Estimates for ideal, clean interfaces

surrogate r²SCAN+rVV10 predicts that cubic Cs$_2$PbCl$_6$(110) grown on monoclinic Cu$_2$SnS$_3$(010) has a work of separation of 0.47 J m-2.
surrogate r²SCAN+rVV10 gives orthorhombic IrSi(101) grown on orthorhombic SrH$_2$(011) (remark: this method failed a lab check: work of separation) a work of separation of 1.39 J m-2.
surrogate r²SCAN+rVV10 predicts that trigonal Sb$_2$Te(0001) grown on α-BiTaO$_4$(010) (remark: this method failed a lab check: work of separation) has a work of separation of 0.24 J m-2.
surrogate r²SCAN+rVV10 predicts that B$_{27}$-TiB(001) grown on kesterite Cu$_2$ZnGeTe$_4$(001) (remark: this method failed a lab check: work of separation) has a work of separation of 2.83 J m-2.
surrogate r²SCAN+rVV10 gives I4/mcm SrS2(112) on P4/nmm ThOSe(001) a work of separation of 0.44 J m-2.
surrogate r²SCAN+rVV10 gives monoclinic TaSb$_2$(20$\bar{1}$) grown on hexagonal Nb$_3$Te$_4$(10$\bar{1}$0) a work of separation of 1.35 J m-2.
surrogate r²SCAN+rVV10 gives cubic ZrMo$_2$(100) grown on hexagonal Ti$_2$AlC(0001) a work of separation of 4.15 J m-2.
surrogate r²SCAN+rVV10 predicts that double perovskite Ca$_3$WO$_6$(10$\bar{1}$) grown on tetragonal BaTiO$_3$(110) has a work of separation of 2.45 J m-2.
surrogate r²SCAN+rVV10 predicts that orthorhombic Sr$_3$As$_4$(110) grown on orthorhombic Zn$_2$SnO$_4$(001) [spinel (100)] has a work of separation of 1.31 J m-2.
surrogate r²SCAN+rVV10 predicts that tetragonal MoO$_2$(100) grown on rhombohedral MnTiO$_3$(01$\bar{1}$2) (remark: this method failed a lab check: work of separation) has a work of separation of 2.01 J m-2.
surrogate r²SCAN+rVV10 predicts that R-3m LiPb(01-12) on I-42d CuBSe2(101) (remark: this method failed a lab check: work of separation) has a work of separation of 0.91 J m-2.
surrogate r²SCAN+rVV10 gives Fm-3m HoTe(100) on Pm-3n V3Ge(100) a work of separation of 1.88 J m-2.
surrogate r²SCAN+rVV10 gives bcc Li(110) grown on cubic Co$_2$MnGa(111) a work of separation of 2.62 J m-2.
surrogate r²SCAN+rVV10 gives P63/mmc V2AlC(0001) on P63/mmc Ti(10-11) a work of separation of 4.87 J m-2.
surrogate r²SCAN+rVV10 predicts that tetragonal TiAl$_3$(112) grown on C40 NbGe$_2$(10$\bar{1}$1) has a work of separation of 2.56 J m-2.
surrogate r²SCAN+rVV10 gives rhombohedral LaCuO$_3$(01$\bar{1}$2) grown on L12 HfIr$_3$(100) a work of separation of 6.09 J m-2.
surrogate r²SCAN+rVV10 predicts that monoclinic NbTe$_2$(20$\bar{1}$) grown on AlB2-type YSi$_2$(10$\bar{1}$1) has a work of separation of 0.62 J m-2.
surrogate r²SCAN+rVV10 predicts that P63/mmc Zr(0001) on C2/m Nb6C5(021) has a work of separation of 4.66 J m-2.
surrogate r²SCAN+rVV10 predicts that cubic La(110) grown on bcc Mo(110) has a work of separation of 2.99 J m-2.
surrogate r²SCAN+rVV10 predicts that monoclinic Nb$_2$Se(001) grown on CsCl-type TbZn(100) has a work of separation of 2.32 J m-2.
surrogate r²SCAN+rVV10 predicts that TiAl(101)/Si-terminated Mo$_3$Si(110) (A15 structure) (remark: this method has passed no lab check, and failed one on pairs that react) has a work of separation of 3.56 J m-2.
surrogate r²SCAN+rVV10 gives Fm-3m NiSi2(111) on P63/mmc AuSn(0001) a work of separation of 2.2 J m-2.
surrogate r²SCAN+rVV10 predicts that Cr(110)/Ta-terminated TaB$_2$(0001) (aluminium diboride structure) (remark: this method has passed no lab check, and failed one on pairs that react) has a work of separation of 5.01 J m-2.
surrogate r²SCAN+rVV10 predicts that Imma BaAg2(121) on Cmcm NiB(010) has a work of separation of 1.96 J m-2.
surrogate r²SCAN+rVV10 predicts that Pnma SrZrO3(010) on I-42m Cu2CdSnS4(001) has a work of separation of 0.89 J m-2.
surrogate r²SCAN+rVV10 predicts that B2 TiTc(100) grown on P-AuBr(001) (remark: this method failed a lab check: work of separation) has a work of separation of 2.36 J m-2.
surrogate r²SCAN+rVV10 gives tetragonal Ti$_4$O$_5$(101) grown on rhombohedral RbHoO$_2$(10$\bar{1}$4) (remark: this method failed a lab check: work of separation) a work of separation of 2.23 J m-2.
surrogate r²SCAN+rVV10 gives α-W(110) grown on tetragonal CuGaSe$_2$(110) (remark: this method failed a lab check: work of separation) a work of separation of 2.49 J m-2.
surrogate r²SCAN+rVV10 gives orthorhombic Y$_3$Ge$_5$(011) grown on L12 CuAu$_3$(100) a work of separation of 2.4 J m-2.
surrogate r²SCAN+rVV10 predicts that P63/mmc Pm(0001) on R-3m Bi2Te3(0001) (remark: this method failed a lab check: work of separation) has a work of separation of 1.89 J m-2.
surrogate r²SCAN+rVV10 gives cubic Ir$_3$Ge$_7$(110) grown on orthorhombic BaPd(010) a work of separation of 1.83 J m-2.
surrogate r²SCAN+rVV10 predicts that rhombohedral Ti$_2$O$_3$(0001) grown on tetragonal VNi$_3$(112) has a work of separation of 2.7 J m-2.